Formula; Symmetry; Case; Theory; Remark; Result
cubic Ge(100) covered by cubic Li2S(110); -; -; ML-r2SCAN+rVV10; this method failed a lab check; work per unit area to separate the interface into two free surfaces 0.77 J m⁻²
AuIr4CuS8; I41/amd, No. 141; -; ML-r²SCAN; -; estimated E_g 0.00 eV
Ti4CP3(11-20) surface; P63/mmc, No. 194; -; ML-r²SCAN; -; surface energy σ 1.86 J m⁻²
LiInO2; Pna21; -; ML-HSE; -; ε_∞ 3.42
Bi(0001) on Li-ended LiAlO2(101) (γ-LiAlO2 structure); -; -; ML-r2SCAN+rVV10 with HSE06 band edges; -; electron barrier height 3.41 eV
Ga3Ni2RuZr3; P-62m, No. 189; -; ML-r²SCAN; -; plasma frequency 2.92 eV
AcSb3Se6(001) surface; P21/m, No. 11; -; ML-RPBE; -; adsorption energy of CH3 calculated with the RPBE functional 1.41 eV
LiKS4; C2/c, No. 15; antisite S on the Li sublattice (SLi); ML-r2SCAN+rVV10 with HSE06 band edges; further charges may be stable; trap level E_t − E_v (-/0) 1.28 eV